Approximate values from a learned model for possibly hypothetical materials

At the ML-r²SCAN level, ZnSe(001) with a Cr3Si overlayer shows an interface energy per unit area of 2.09 J/m^2.

According to ML-r²SCAN, CdZnTe2(001) with a PdCu3 overlayer has an interface energy per unit area of 0.79 J/m^2.

According to ML-r²SCAN, PdSb2 on α-Ga2O3(0001) has an interface energy per unit area of 1.48 J/m^2.

At the ML-r²SCAN level, AlGaN2(000-1) with an IrTe2 overlayer shows an interface energy per unit area of 2.01 J/m^2.

According to ML-r²SCAN, InP(001) with a ScSi overlayer has an interface energy per unit area of -0.32 J/m^2.

According to ML-r²SCAN, NiGe on 6H-SiC(0001) has an interface energy per unit area of 1.70 J/m^2.

At the ML-r²SCAN level, 3C-SiC(001) with a NbB2 overlayer shows an interface energy per unit area of 2.05 J/m^2.

According to ML-r²SCAN, ZnTe(110) with a Mo2B overlayer has an interface energy per unit area of 1.78 J/m^2.

At the ML-r²SCAN level, PtGe on GaSb(001) shows an interface energy per unit area of 0.42 J/m^2.

At the ML-r²SCAN level, GaN(000-1) with a VNi2Ga overlayer shows an interface energy per unit area of 1.56 J/m^2.

According to ML-r²SCAN, YSb on H-terminated diamond(001) has an interface energy per unit area of 1.33 J/m^2.

At the ML-r²SCAN level, InP(110) with a Ni2In overlayer shows an interface energy per unit area of 0.16 J/m^2.

According to ML-r²SCAN, GaN(10-10) with a ZrMo2 overlayer has an interface energy per unit area of 0.47 J/m^2.

At the ML-r²SCAN level, PdIn on ZnO(10-10) shows an interface energy per unit area of 1.08 J/m^2.

According to ML-r²SCAN, InGaAs2(001) with a CaAu5 overlayer has an interface energy per unit area of 0.17 J/m^2.

According to ML-r²SCAN, YPt2 on AlN(0001) has an interface energy per unit area of 1.56 J/m^2.